# Neural-network predictions for known or invented materials

ML-DFT (r2SCAN) predicts that orthorhombic Zr5In5Fe6 (space group Pmmn, no. 59) has a formation energy of -0.18 eV per atom.

ML-r2SCAN+rVV10 gives melt-quenched amorphous 33.3B2O3–57.3SiO2–9.3TiO2 (mol%) (remark: a learned potential made the glass) a formation energy of -2.79 eV/atom.

ML-r2SCAN with hybrid band edges gives a film of a-Si0.6B0.4O1.31N0.33 on GaN (remark: a learned potential made the glass; this method failed a lab check) an electron barrier of 4.02 eV.

ML-r2SCAN+rVV10 gives F-43m GaP(110) on Fm-3m AcH2(110) (remark: this method failed a lab check) a work of separation of 1.61 J/m².

ML-DFT (r2SCAN) gives tetragonal TiV3Te4 (space group I41md, no. 109) an estimated band gap of 0.00 eV.

an ML model of the study of a defect (r2SCAN, against HSE06's band edges) gives interstitial Al in GdYV2O8 (space group I-4m2) (remark: further charges may be stable) a defect's formation energy in mid-gap, under the growth that favours it of -0.17 eV.

ML-DFT (r2SCAN) gives monoclinic Hf18InC3N13 (space group C2/m, no. 12) a resistivity at 300 K of 45.6 μΩ cm.

ML-r2SCAN+rVV10 with HSE06 band edges gives the YAlO3(010)/Pb(111) interface an electron barrier of 3.70 eV.